At the ML-r²SCAN, quasi-harmonic to first order level, TaWNi14 (P4/mmm) shows a direction-averaged linear expansion coefficient αL(300 K) computed with the r2SCAN functional of 10.0 ppm/°C.
According to ML-r²SCAN, Ca3TlSn2S6 (R-3c) has an average linear thermal expansion coefficient at 300 K of 17.7 ppm/°C.